{"compound": "Sc2Cu2Zn3", "space_group": "C2/m", "method": "ML-DFT (r2SCAN)", "energy change from FM to the most stable non-FM ordering [meV per magnetic atom]": 2}
{"compound": "Cr3Rh", "space_group": "Pbam", "method": "ML-DFT (r2SCAN)", "energy change from FM to the most stable non-FM ordering [meV per magnetic atom]": -288}
{"compound": "Gd2GeB2O8", "space_group": "P2_1/c", "method": "ML-DFT (r2SCAN)", "energy change from FM to the most stable non-FM ordering [meV per magnetic atom]": -2}
{"compound": "K4Ho2Mn3Cu2O12", "space_group": "Fmm2", "method": "ML-r²SCAN+U", "remark": "4f moments left out", "energy change from FM to the most stable non-FM ordering [meV per magnetic atom]": -28}